Approximate values from a learned model (not simulated directly)

When Mo on the Ta site (Mo_Ta) in M-type HoO4Ta is calculated with ML-r2SCAN with HSE06 band edges (remark: further charges may be stable; 4f levels left out), the transition level above valence band (+1/0) is 3.44 eV. When Ga0.75Al0.25Sb/Cd0.5625Mg0.4375S0.25Se0.75 on a (110) GaSb substrate is calculated with ML-HSE06+SOC (remark: this method failed a lab check), the hole barrier from the first layer into the second is 1.89 eV.